Approximate values from a learned model for known or invented materials

tetragonal SrLa2In2 in P4/mbm by ML-r2SCAN+rVV10 -> root-mean-square Fermi velocity 3.04 ×10⁵ m/s
tetragonal Ga3SnGe2 in P4mm by ML-r2SCAN meta-GGA -> mean atomic volume 22.2 Å3/atom
orthorhombic Nb4FeAg2Ge2S12 in Amm2 by ML-r2SCAN+rVV10 -> saturation magnetic polarisation Js 0.001 T
tetragonal V6PtGe in I4mm by ML-r2SCAN meta-GGA -> ρλ along the most favorable axis 15.1 ×10⁻¹⁶ Ω m²